## Zn0.125Mg0.875S0.5Se0.5/Ge interface, coherently strained to (110)-oriented GaAs
ML-HSE06 + SOC results
remark: this method failed a lab check
hole barrier from the first layer into the second: -2.40 eV

## InxGa1−xAs (x = 0.8125)/In0.25Al0.125Ga0.625P interface, coherently strained to (110)-oriented InP
ML-HSE06 + SOC results
remark: this method failed a lab check
hole barrier from the first layer into the second: 0.37 eV

## AlxGa1−xP (x = 0.25)/InAs1−xPx (x = 0.625) interface, coherently strained to (110)-oriented AlAs0.25Sb0.75
ML-HSE06 + SOC results
remark: this method failed a lab check
hole barrier from the first layer into the second: 0.12 eV

## AlAs1−xPx (x = 0.3125)/ZnTe interface, coherently strained to (001)-oriented InP
ML-HSE06 + SOC results
remark: this method failed a lab check
hole barrier from the first layer into the second: -0.52 eV

## AlAs1−xSbx (x = 0.5625)/In0.9375Al0.0625As0.4375P0.5625 interface, coherently strained to (110)-oriented AlP
ML-HSE06 + SOC results
remark: this method failed a lab check
hole barrier from the first layer into the second: 0.31 eV

## AlP/Al0.1875Ga0.8125As on GaAs(110)
ML-HSE06 + SOC results
remark: this method failed a lab check
hole barrier from the first layer into the second: -0.84 eV

## AlAs1−xSbx (x = 0.6875)/InxGa1−xSb (x = 0.1875) interface, coherently strained to (001)-oriented GaSb
ML-HSE06 + SOC results
remark: this method failed a lab check
hole barrier from the first layer into the second: -0.61 eV

## Al0.0625Ga0.9375As0.0625Sb0.9375/In0.625Ga0.375As0.875Sb0.125 interface, coherently strained to (001)-oriented InP
ML-HSE06 + SOC results
remark: this method failed a lab check
hole barrier from the first layer into the second: 0.56 eV

## In0.25Al0.125Ga0.625As/AlAs interface, coherently strained to (001)-oriented GaAs
ML-HSE06 + SOC results
remark: this method failed a lab check
hole barrier from the first layer into the second: 0.61 eV

## In0.1875Ga0.8125As0.375Sb0.625/CdSe1−xTex (x = 0.1875) interface, coherently strained to (001)-oriented GaAs
ML-HSE06 + SOC results
remark: this method failed a lab check
hole barrier from the first layer into the second: 1.09 eV

## GaAs1−xPx (x = 0.5)/In0.875Al0.125As0.0625P0.9375 interface, coherently strained to (110)-oriented AlAs0.8125P0.1875
ML-HSE06 + SOC results
remark: this method failed a lab check
hole barrier from the first layer into the second: 0.08 eV

## Si0.8125Ge0.0625Sn0.125/Sn interface, coherently strained to (001)-oriented Si
ML-HSE06 + SOC results
remark: this method failed a lab check
hole barrier from the first layer into the second: -0.58 eV